Predictions of a model fitted to DFT for known or invented materials (not first-principles results).

At the ML-r²SCAN+rVV10 level, orthorhombic Y10Ge6Bi5 (Imma) shows a heat of formation of -0.99 eV per atom.